Neural-network predictions for materials that may not exist

Ir on ZnO(000-1) was studied in ML-r2SCAN meta-GGA, where its γ_int equals 2.44 J/m². Within ML-r2SCAN meta-GGA, tantalum disilicide on N-terminated diamond(100) is found to have a γ_int of 3.46 J/m².